Estimated by a model fitted to DFT

ScB₁₂(110)/RuSi(110) interface by ML-predicted r2SCAN+rVV10 (remark: this method failed a lab check: work of separation) → ideal work of separation (W_sep) 3.37 J/m²
K₃Sb(0001)/AlN(0001)A interface by ML-predicted r2SCAN+rVV10 → ideal work of separation (W_sep) 1.1 J/m²